Machine-learning estimates, not calculations

| Formula | Method | Remark | Ideal work of separation [J m⁻²] |
|---|---|---|---|
| film of Fe(110) (Im-3m) on ZnS(100) (F-43m) | ML-predicted r2SCAN+rVV10 | this method failed a lab check: work of separation | 2.08 |
| film of Ta(110) (Im-3m) on CaSnO₃(100) (Pnma) | ML-predicted r2SCAN+rVV10 | this method failed a lab check: work of separation | 3.61 |
| film of ScTe(10-10) (P6₃/mmc) on AlAs(111)A (F-43m) | ML-predicted r2SCAN+rVV10 | this method failed a lab check: work of separation | 0.58 |
| film of Pt(110) (Fm-3m) on AlInN₂(100) (Pmc2₁) [wurtzite (11-20)] | ML-predicted r2SCAN+rVV10 | this method failed a lab check: work of separation | 2.8 |
| film of Pb(100) (Fm-3m) on Sc₄C₃(110) (I-43d) | ML-predicted r2SCAN+rVV10 | this method failed a lab check: work of separation | 1.6 |
| P6/mmm LaCu2(10-10) on Fm-3m Pt(111) | ML-predicted r2SCAN+rVV10 | - | 4.09 |
| film of CoSi(110) (P2₁3) on Mo₃B₂(201) (P4/mbm) | ML-predicted r2SCAN+rVV10 | - | 3.94 |
| film of Bi(0001) (R-3m) on PdSe(100) (P4₂/mbc) | ML-predicted r2SCAN+rVV10 | this method failed a lab check: work of separation | 0.79 |
| film of NaHF₂(11-20) (R-3m) on HfO₂(010) (Pbca) | ML-predicted r2SCAN+rVV10 | - | 1.46 |
| film of Ti(10-11) (P6₃/mmc) on Ta₂Ni(211) (I4/mcm) | ML-predicted r2SCAN+rVV10 | - | 4.61 |
| film of LaPb₃(100) (Pm-3m) on CaTe(100) (Fm-3m) | ML-predicted r2SCAN+rVV10 | this method failed a lab check: work of separation | 0.57 |
| film of ZnSe(100) (F-43m) on Rb₂Se₃(010) (Cmc2₁) | ML-predicted r2SCAN+rVV10 | - | 0.57 |
| Sc(0001) on Ni2B(101) (CuAl2 structure) | ML-predicted r2SCAN+rVV10 | this method has passed no lab check, and failed one on pairs that react | 4.5 |
| film of MoGe₂(100) (Pnma) on MgSiAs₂(110) (I-42d) | ML-predicted r2SCAN+rVV10 | this method failed a lab check: work of separation | 1.48 |
| film of ZnAl₂Se₄(100) (I-4) on ZnSiAs₂(100) (I-42d) | ML-predicted r2SCAN+rVV10 | - | 0.83 |
| P41212 SiO2(100) on P4/nmm SrHCl(001) | ML-predicted r2SCAN+rVV10 | - | 1.04 |
| P6/mmm MgB2(10-11) on P21/m ZrS3(001) | ML-predicted r2SCAN+rVV10 | this method failed a lab check: work of separation | 1.02 |
| film of Co₂B(101) (I4/mcm) on ZrAl₃(001) (I4/mmm) | ML-predicted r2SCAN+rVV10 | - | 4.21 |
| film of AlN(10-10) (P6₃mc) on Sm₂O₂S(01-11) (P-3m1) | ML-predicted r2SCAN+rVV10 | - | 1.54 |
| film of In(110) (I4/mmm) on YNi₂(110) (Fd-3m) | ML-predicted r2SCAN+rVV10 | - | 2.64 |
| Im-3m V(110) on P63/mmc VP(10-10) | ML-predicted r2SCAN+rVV10 | - | 4.35 |
| film of TiN(100) (Fm-3m) on Hf₂N₂S(0001) (P-3m1) | ML-predicted r2SCAN+rVV10 | this method failed a lab check: work of separation | 1.83 |
| film of Rb₂P₃(111) (Fmmm) on Ag₃AsS₃(11-20) (R3c) | ML-predicted r2SCAN+rVV10 | - | 0.81 |
| film of Cu₃Sn(100) (Pmmn) on Ti₅Al₂C₃(0001) (R-3m) | ML-predicted r2SCAN+rVV10 | - | 3.63 |
| film of Nb₂GaC(0001) (P6₃/mmc) on TiO₂(101) (P4₂/mnm) | ML-predicted r2SCAN+rVV10 | this method failed a lab check: work of separation | 3.19 |
| film of TbHg(110) (Pm-3m) on TiAl₃(001) (I4/mmm) | ML-predicted r2SCAN+rVV10 | - | 2.63 |
| P6/mmm ZrB2(0001) on P63/mmc Sc2O2S(0001) | ML-predicted r2SCAN+rVV10 | this method failed a lab check: work of separation | 2.07 |
| Pnma Fe3C(010) on Pm-3m AuZn(110) | ML-predicted r2SCAN+rVV10 | - | 3.03 |
| film of Co₂MnSi(111) (Fm-3m) on Au(100) (Fm-3m) | ML-predicted r2SCAN+rVV10 | - | 3.14 |
| P4/mmm CuAu(110) on Pm-3m CuAu3(100) | ML-predicted r2SCAN+rVV10 | - | 2.86 |
| film of Mo(110) (Im-3m) on ScNbO₄(110) (P2/c) | ML-predicted r2SCAN+rVV10 | this method failed a lab check: work of separation | 1.62 |
| film of CuZn(110) on W-ended W₂B(001) (CuAl2 structure) | ML-predicted r2SCAN+rVV10 | this method has passed no lab check, and failed one on pairs that react | 3.99 |